Task: estimate the ML-r2SCAN+rVV10 result for amorphous Si91Sn9 oxynitride with 41% N (remark: a learned potential made the glass).
Answer: E-modulus 136 GPa

Q: What does ML-r²SCAN give for amorphous Ta-Ti-Si-O (cation ratio Ta:Ti:Si = 66:21:13) (remark: a learned potential made the glass)?
A: The ε(0) is 17.2.

Q: What does ML-r2SCAN+U give for InFe3F9 (P21/m)?
A: The bulk modulus B is 77 GPa.

Task: estimate the ML-PBE0 result for AgZnAlF6 (P-31c).
Answer: high-frequency relative permittivity 2.07

Q: What does ML-HSE06 give for Cs8Sm8MgZn7Te24 (Pnma) (remark: 4f levels left out)?
A: The estimated energy band gap is 1.86 eV.

Q: What does ML-r²SCAN give for amorphous Si-Ta-Al-O (cation ratio Si:Ta:Al = 82:10:8) (remark: a learned potential made the glass)?
A: The estimated electronic band gap taking tail states into account is 4.16 eV.

Task: estimate the ML-r²SCAN result for ZnSe(110) contacted by Sr.
Answer: energy per unit interface area -4.13 J m-2

Q: What does an ML model of a dielectric-dependent hybrid with spin–orbit coupling give for a LaSc0.25Ga0.75O3/SrHfO3 heterostructure grown on KNb0.75Sb0.25O3(001) (remark: this method failed a lab check)?
A: The conduction band step from LaGa0.75Sc0.25O3 to SrHfO3 is -0.44 eV.

Q: What does ML-r2SCAN+rVV10 with HSE06 band edges give for MoSi2(001) deposited on Ba2ZrS4(001) (remark: this method failed a lab check)?
A: The ΦBn is -0.62 eV.

Task: estimate the ML-HSE06 result for the point defect Gd_Hg in HgZn3Se4 (P-4m2) (remark: further charges may be stable; 4f levels left out).
Answer: (+/0) defect level above the top of the valence band 1.55 eV

Task: estimate the ML model of a dielectric-dependent hybrid with spin–orbit coupling result for a Pb0.5Ba0.5SnO3/LaLu0.75Al0.25O3 heterostructure grown on Ba0.5Pb0.5ZrO3(001) (remark: this method failed a lab check).
Answer: valence band step from LaAl0.25Lu0.75O3 to Ba0.5Pb0.5SnO3 -0.40 eV

Task: estimate the ML-r2SCAN+rVV10 with HSE06 band edges result for Os(0001) deposited on InGaP2(100) [zincblende (110)] (remark: this method failed a lab check).
Answer: ΦBn 0.48 eV